Estimates, from a fitted model

Columns: ML-estimated Debye temperature [K]; ML-estimated compression modulus [GPa]; ML-estimated heat of formation [eV/atom]; ML-estimated melting point [kelvin]
HfCu2Pt (Fm-3m) is 259, 180, -0.55, 1644
Zr6Ir16Si7 is 325, 250, -0.94, 2262
LiB2Rh is 516, 160, -0.42, 1651
MnBi3Ru is 117, 48, -0.05, 853
Yb2Ir3In4 is 202, 120, -0.52, 1519
La2Pt3Si5 (P4/mnc) is 340, 150, -0.99, 1910
Fe0.43Re0.57 is 394, 300, -0.01, 2021
SrIn4Cu is 218, 50, -0.32, 861